Machine-learning estimates, not calculations

ML-estimated r2SCAN+rVV10 predicts that Pm-3m CuAu3(110) on Fm-3m Li3Sb(110) (remark: this method failed a lab check: work of separation) has an ideal work of separation of 1.76 J/m^2.
ML-estimated r2SCAN+rVV10 gives Ti5Si4 (101) (P4_12_12)/PbTe (110) (Fm-3m) (remark: this method failed a lab check: work of separation) an ideal work of separation of 1.49 J/m^2.
ML-estimated r2SCAN+rVV10 gives Cu2SiS3 (010) (Cc)/Ag2BaGeS4 (110) (I-42m) an ideal work of separation of 0.64 J/m^2.
ML-estimated r2SCAN+rVV10 predicts that GaP (111)A (F-43m)/TeO2 (110) (P4_12_12) has an ideal work of separation of 1.07 J/m^2.
ML-estimated r2SCAN+rVV10 gives PtO2 (100) (Pnnm)/CuInTe2 (110) (I-42d) an ideal work of separation of 1.48 J/m^2.
ML-estimated r2SCAN+rVV10 predicts that Fe2B (001) (I4/mcm)/SiO2 (001) (P4_12_12) (remark: this method failed a lab check: work of separation) has an ideal work of separation of 2.47 J/m^2.
ML-estimated r2SCAN+rVV10 predicts that Zn (0001) (P6_3/mmc)/ZrRh3 (100) (Pm-3m) has an ideal work of separation of 3.75 J/m^2.
ML-estimated r2SCAN+rVV10 predicts that TmTl (111) (Pm-3m)/HfO2 (100) (P4_2/nmc) (remark: this method failed a lab check: work of separation) has an ideal work of separation of 1.74 J/m^2.
ML-estimated r2SCAN+rVV10 gives NbN (10-10) (P-6m2)/Rb2P3 (111) (Fmmm) (remark: this method failed a lab check: work of separation) an ideal work of separation of 0.78 J/m^2.
ML-estimated r2SCAN+rVV10 gives I4/mmm NbGa3(001) on Fd-3m LaRu2(110) an ideal work of separation of 3.43 J/m^2.
ML-estimated r2SCAN+rVV10 gives Pm-3m NbRh3(110) on Cc Ga2Se3(010) (remark: this method failed a lab check: work of separation) an ideal work of separation of 2.83 J/m^2.
ML-estimated r2SCAN+rVV10 gives Fm-3m PbS(100) on I4/m Ba2CaWO6(001) an ideal work of separation of 1.12 J/m^2.